Machine-learning estimates, not calculations

film of inverse perovskite Ti₃AlN(100) on cubic indium arsenide (100)
functional: estimated r2SCAN+rVV10
remark: this method failed a lab check: work of separation
work of separation: 2.59 J/m²

film of hexagonal scandium monotelluride (101̄3) on face-centered cubic rhodium(110)
functional: estimated r2SCAN+rVV10
work of separation: 3.79 J/m²

copper(111)/iridium monosilicide (011) (MnP type) stack
functional: estimated r2SCAN+rVV10
remark: this method has passed no lab check, and failed one on pairs that react
work of separation: 3.15 J/m²

film of cubic TiW(111) [bcc (111)] on α-V₃S(110)
functional: estimated r2SCAN+rVV10
work of separation: 3.92 J/m²

P-3m1 Ni2In3(01-11) on F-43m ErNiSb(110)
functional: estimated r2SCAN+rVV10
remark: this method failed a lab check: work of separation
work of separation: 1.83 J/m²

film of cubic YZn(110) on rhombohedral RbTmS₂(101̄4)
functional: estimated r2SCAN+rVV10
remark: this method failed a lab check: work of separation
work of separation: 1.29 J/m²

film of hexagonal magnesium(101̄0) on tetragonal tungsten disilicide (101)
functional: estimated r2SCAN+rVV10
work of separation: 2.03 J/m²

film of hexagonal hafnium diboride (101̄1) on body-centered cubic tungsten(110)
functional: estimated r2SCAN+rVV10
work of separation: 4.95 J/m²

film of orthorhombic Cu₂SnTe₃(010) on face-centered cubic aluminum(110)
functional: estimated r2SCAN+rVV10
work of separation: 0.96 J/m²

film of monoclinic Gd₃BiO₃(201̄) on A-Nd₂O₃(0001)
functional: estimated r2SCAN+rVV10
work of separation: 1.34 J/m²

film of face-centered cubic gold(111) on tetragonal titanium trialuminide (001)
functional: estimated r2SCAN+rVV10
work of separation: 3.39 J/m²

Fd-3m ZrW2(110) on P42/mnm IrO2(101)
functional: estimated r2SCAN+rVV10
work of separation: 5.19 J/m²